Machine-learning estimates, not calculations

Formula & Method & Remark & Work of separation [J/m^2] \\
\hline
tetragonal niobium phosphide (101)/A15 trichromium silicide (100) & ML-r2SCAN+rVV10 & - & 3.8 \\
tetragonal RbAgO (110)/orthorhombic AlGaN$_2$ (100) [wurtzite (11-20)] & ML-r2SCAN+rVV10 & - & 0.6 \\
cubic tantalum carbide (100)/cubic dysprosium dihydride (111) & ML-r2SCAN+rVV10 & - & 2 \\
cubic cobalt aluminide (110)/α-Pt$_2$Si (101) & ML-r2SCAN+rVV10 & - & 3.1 \\
Im-3m Na(110) on P63/m Nb3Se4(10-10) & ML-r2SCAN+rVV10 & - & 1.2 \\
cubic germanium (100)/rhombohedral NaInSe$_2$ (10-14) & ML-r2SCAN+rVV10 & - & 0.7 \\
hexagonal tungsten mononitride (0001)/tetragonal potassium tetrafluoroaluminate (102) & ML-r2SCAN+rVV10 & this method failed a lab check: work of separation & 0.6 \\
fcc copper (111)/cubic thorium(IV) phosphide (110) & ML-r2SCAN+rVV10 & this method failed a lab check: work of separation & 2.1 \\
cubic TiW (110) [bcc (110)]/monoclinic barium bismuthate (10-1) & ML-r2SCAN+rVV10 & this method failed a lab check: work of separation & 4.2 \\
C2/m NbTe2(10-1) on Pm-3n Nb3Sn(100) & ML-r2SCAN+rVV10 & - & 1.8 \\
hexagonal titanium diboride (10-11)/tetragonal tin (100) & ML-r2SCAN+rVV10 & - & 1.8 \\
bcc niobium (110)/rhombohedral RbSmSe$_2$ (10-14) & ML-r2SCAN+rVV10 & this method failed a lab check: work of separation & 1.4 \\
I-4 Zr3Te(110) on I41/a BaWO4(001) & ML-r2SCAN+rVV10 & this method failed a lab check: work of separation & 1.4 \\
B-terminated aluminium diboride-structured tantalum diboride (0001)–niobium (110) interface & ML-r2SCAN+rVV10 & this method has passed no lab check, and failed one on pairs that react & 5.8 \\
hexagonal copper aluminum oxide (10-10)/orthorhombic silicon disulfide (110) & ML-r2SCAN+rVV10 & - & 0.3 \\
orthorhombic V$_6$Si$_5$ (110)/cubic zirconium nitride (100) & ML-r2SCAN+rVV10 & - & 2.4 \\